ML estimates.

| Crystal | Theory | Remark | Index of refraction (n) for 633 nm light |
|---|---|---|---|
| a-Hf0.63La0.21Si0.16O0.91N0.66 | ML-r2SCAN with HSE06's shift | a learned potential made the glass; this method failed a lab check | 2.283 |
| a-HfO2–B2O3–SrO (73.9 mol% HfO2, 8.7 mol% B2O3, 17.4 mol% SrO) | ML-r2SCAN with HSE06's shift | a learned potential made the glass; this method failed a lab check | 1.951 |